## a-Hf$_{0.8}$Sc$_{0.2}$O$_{1.9}$ deposited on 3C-SiC
ML-r2SCAN with hybrid band edges results
remark: a learned potential made the glass; this method failed a lab check
electron barrier: 2.48 eV

## amorphous Ti75Ba14La11 oxynitride with 36% N
ML-r2SCAN+rVV10 results
remark: a learned potential made the glass
Young's modulus: 111 GPa

## tetragonal In$_2$Nb$_5$ in I4/mmm
ML-r2SCAN+rVV10 results
shear modulus: 50 GPa

## C17H14ClNO5 in P-1
ML-HSE06 results
predicted band gap: 3.21 eV

## monoclinic C$_3$H$_8$O$_6$P$_2$Zn in P2$_1$/c
ML-HSE06 results
predicted band gap: 7.13 eV

## rhombohedral Ag$_2$Br$_3$Rb in R3
ML-r2SCAN+rVV10 results
hole mass: 1.75 m_e

## trigonal calcium dihydroxide in P-3m1, Ca–H exchange defect, charge: 0
ML-r2SCAN+U results
energy to exchange two nearby atoms: 3.02 eV

## monoclinic indium antimonate in P2$_1$/c, vacant In site (VIn)
ML-r2SCAN with HSE06 band edges results
remark: further charges may be stable
transition level above valence band (+1/0): 1.16 eV

## orthorhombic Al$_2$Ca$_2$GeO$_7$ in P2$_1$2$_1$2$_1$
ML-HSE06 results
predicted band gap: 5.76 eV

## trigonal Al$_5$GaP$_6$ in P31m, S-for-P substitution (SP)
an ML model of the study of a defect (r2SCAN+rVV10, against HSE06's band edges, with one trapped carrier's self-interaction removed) results
remark: further charges may be stable
defect's formation energy in mid-gap, under the growth that favours it: 0.07 eV

## rhombohedral Al$_3$Rh$_4$Y(10-10) in R-3m
ML-r2SCAN results
work function: 3.82 eV

## a-Ti$_{0.8}$Nb$_{0.2}$O$_{2.1}$ deposited on gallium nitride
ML-r2SCAN with hybrid band edges results
remark: a learned potential made the glass; this method failed a lab check
electron barrier: 0.65 eV

## trigonal Al$_6$Ca$_4$Mg$_2$Te$_{15}$ in P-3m1
ML-r2SCAN+rVV10 results
hole mass: 1.29 m_e

## monoclinic Al$_4$PSb$_3$Te$_8$ in P2$_1$/m
ML-HSE06 results
predicted band gap: 0.93 eV

## non-crystalline Ta$_{18.6}$Ti$_{4.8}$Ge$_{4.8}$Nb$_{1.8}$O$_{70.1}$
ML-r2SCAN+rVV10 results
remark: a learned potential made the glass
Young's modulus: 88 GPa

## trigonal Hf$_2$O$_6$Zr(10-11) in P-31m
an ML model of the study of adsorption in HSE06 (starting from r2SCAN's structures) results
adsorption energy of OH by HSE06: 1.62 eV

## amorphous Si81Al19 oxide
an ML model of a learned potential results
density: 2.25 g/cm³

## Cs6TlGaSb4 in P-1
ML-r2SCAN and r2SCAN+rVV10 results
electronic permittivity: 6.60

## a-BeO deposited on InGaAs$_2$
ML-r2SCAN with hybrid band edges results
remark: a learned potential made the glass; this method failed a lab check
electron barrier: 4.26 eV

## iridium(111) on top of aluminum fluoride (10−10)
ML-r2SCAN+rVV10 with HSE06 band edges results
electron barrier: 3.09 eV

## orthorhombic Ge$_8$Mg$_2$Ni$_9$ in Pmm2
ML-r2SCAN results
bulk modulus: 138 GPa

## triclinic Bi$_{25}$MnPbS$_3$Te$_{18}$U(10-1) in P1
ML-RPBE results
adsorption energy of OH by RPBE: 0.27 eV

## tetragonal AlC$_2$Mn$_5$Ta$_2$ in P4/mbm
ML-r2SCAN results
formation energy: -0.20 eV/atom

## amorphous Sn62Zr38 oxide
ML-r2SCAN+rVV10 results
remark: a learned potential made the glass
density: 6.12 g/cm³